CrRh6Zn5 [Cmmm, #65] by ML-DFT-r2SCAN => resistivity–mean free path product along the worst axis 17.6 ×10⁻¹⁶ Ω m²